## tetragonal Pt$_{16}$SnNi$_4$Mg$_3$ in I4mm
ML-r2SCAN results
bulk modulus K: 212 GPa

## IrCd2 in I-43d
ML-r²SCAN+rVV10 results
bulk modulus K: 131 GPa